Machine-learning estimates, not calculations

According to ML-predicted HSE06, Mn on Al's site next to Ta on Al's site in wurtzite AlN has a binding energy when E_F lies at the conduction band's bottom of 0.27 eV.
According to ML-estimated HSE06, the P_Zr-W_Zr complex in monoclinic ZrO2 has a E_B (neutral) of 0.4 eV.
At the ML-HSE06 level, the 1NN complex of the Hf-on-Be substitution with I on the O sublattice in wurtzite BeO (space group P63mc) shows a binding energy, neutral complex from neutral partners of 2.22 eV.
According to ML-predicted HSE06, Sc at a site normally held by C and substitutional Ti on the Si site on neighbouring sites in 4H-SiC (space group P63mc) has a binding energy for E_F pinned at mid-gap of 0.91 eV.
According to ML-estimated HSE06, the F interstitial with substitutional Al on the Ga site as its nearest neighbour in β-Ga2O3 (space group C2/m) has a binding energy (attraction positive) for Al_Ga(0) + F_i(-1) → Al_Ga–F_i(-1) of 0.14 eV.
At the surrogate HSE06 level, an O_N substitution paired with Sb at a Ga site in wurtzite GaN shows a neutral complex dissociation energy of 0.54 eV.
According to ML-predicted HSE06, As on In's site next to a vacancy of In in zinc-blende InP has a binding energy (attraction positive) for As_In(+1) + v_In(-1) → As_In–v_In(0) of 1.37 eV.
At the surrogate HSE06 level, an extra N atom between lattice sites paired with the Zn interstitial at nearest-neighbour distance in wurtzite ZnO (space group P63mc) shows a binding energy of the complex formed via N_i(0) + Zn_i(+2) → N_i–Zn_i(+2) of 0.67 eV.